# Predictions of a model fitted to DFT for possibly hypothetical materials

BiSb3Te6 (R-3m), N on the Te site by ML-HSE06 (remark: further charges may be stable) -> transition level below conduction band (0/-1) 0.51 eV
Ba2SnSiAs4 (C2/c), Cr on Ba's site by ML-r²SCAN with HSE06 band edges (remark: further charges may be stable) -> transition level below conduction band (0/-1) 0.58 eV